Neither calculated nor measured, every value below is a machine-learned model's estimate of what the named method would find. Some random noise has been added.

The entry for an interface holding 9.0 atoms of Cl per square nanometre between Al3Sc(111) and CaF2(111) (fluorite structure) (remark: not checked against measurements) records the estimated r2SCAN work of separation (relaxed separated slabs minus the joined interface, per unit area, with the impurity on its preferred side) as about 0.07 J/m2.
Applied to Ba on the Si sublattice and the S_Si substitutional defect side by side in SiGe (F-43m), estimated HSE06 gives the binding energy (separated minus paired, all defects neutral) as about 1.7 eV.
The relaxed film-substrate work of separation for Sr(111) in contact with Al-ended Ti2AlC(0001) (211 MAX structure) across an interface containing a sheet density of 1.1e15 Zr atoms per cm² (remark: not checked against measurements), according to estimated r2SCAN, is 1.7 J/m².
Next is a pair of adjacent defects in 3C-SiC comprising N on the C sublattice and a single Co interstitial, where estimated HSE06 puts the pair binding strength (energy by which the neutral pair lies below its separate neutral constituents) at 1.37 eV.
